All values below are estimates from a machine-learned model of what the named method would give, not calculations or measurements. Some random noise has been added.

With ML-HSE, the pair stabilization energy (energy saved by combining two neutral defects into a neutral complex) for 1L MoSe2 with the F adatom sitting right next to Ca on the Mo sublattice is about 1.29 eV.
The binding energy Eb for neutral pair from neutral constituents (> 0 is attractive) obtained with ML-HSE for a H–Nb defect pair (HGe–NbSi) in zincblende Si₀.₅Ge₀.₅ (F-43m, long-range-ordered alloy) is 2.67 eV.
Entry for the complex formed by interstitial titanium and a beryllium atom occupying a zinc lattice site in cubic zinc telluride (F4̄3m, #216): ML-HSE binding energy (positive if they attract) (between neutral defects) = about 0.7 eV.
ML-HSE | the PMg3V cluster in diamond-cubic germanium (Fd-3m) | overall cluster binding energy (all species neutral, positive when more stable than the fully separated parts) | 4.2 eV
According to ML-HSE, the E_bind (energy released on pairing) for neutral pair from neutral constituents for the Cr_Si-Mo_Si associate in Si equals about 1.64 eV.
The entry for a complex of the vanadium interstitial and the Ru interstitial in 4H-silicon carbide (P6_3mc, #186) records the ML-HSE association energy for neutral pair from neutral constituents (positive means attraction) as 2.22 eV.
As for Ru on Ge's site next to interstitial Ni in diamond-cubic Ge (Fd-3m), the binding energy (positive if they attract) (between neutral defects) with ML-HSE comes out at about 1.18 eV.
At the ML-HSE level, the association energy (neutral defects, > 0 is attractive) for a Mn<sub>Hf</sub>-Nb<sub>i</sub> pair in hafnon (HfSiO<sub>4</sub>) is 9.8 eV.
The ML-HSE number for the complex binding energy (neutral defects, positive = bound) of a Sc–Ca defect pair (Sc_i–Ca_Si) in Si is 2.8 eV.
Q: What is the ML-HSE binding energy (positive means attraction) for neutral defects for a Se(Ge)-P(Ge) pair in diamond-cubic germanium? A: 1.0 eV.
Checked the ML-r²SCAN minimum segregation energy (interface minus semiconductor interior, at the most favourable site) for B occupying one Si site at the plane of contact between Ga and Si(001) (remark: an idealized interface) and got -0.37 eV.
If ML-r²SCAN is used for Mg on the Si sublattice at an interface site in the Mo2C/SiGe(001) stack (remark: an idealized interface), the resulting solute segregation energy (energy with the dopant at its preferred interface site less that with it in the semiconductor) is about -2.09 eV.
Checked the ML-r²SCAN segregation energy (energy change on moving the dopant from inside the semiconductor to its most stable interface site) for the Ti_i defect at the a-Lu0.8Nb0.2O1.7/Ge(001) interface (remark: an idealized interface; a learned potential made the glass) and got about -3.3 eV.
In ML-r2SCAN+rVV10, the work of separation associated with the interface between Sb(0001) and CoSi(001) containing 8.4 atoms/nm² of N (remark: this method has passed no lab check, and failed one on pairs that react) is 0.6 J m⁻².
Entry for an Y_Cu-F_i pair in dicopper oxide (Pn-3m): ML-HSE binding energy of the complex for neutral pair from neutral constituents (positive means attraction) = about 3.1 eV.
